# Values estimated by a neural network for materials that may not exist

Within ML-r²SCAN, B2 Mn1 Tc1 [Pnma] is found to have a shear modulus of 159 GPa.

amorphous Ga26Ge3S71 was studied in ML-r²SCAN with HSE06's shift (remark: a learned potential made the glass; this method failed a lab check), where its predicted Tauc gap equals 2.2 eV.

Within ML-r²SCAN+rVV10, a film of TiSi2(010) [Cmcm] on TiO2(110) [P42/mnm], lattice match 4 (remark: this method failed a lab check) is found to have a work of separation of 1.8 J/m².

Within ML-r²SCAN with HSE06's shift, amorphous Fe68Ti32 oxide (remark: a learned potential made the glass; this method failed a lab check) is found to have a predicted Tauc gap of 3.9 eV.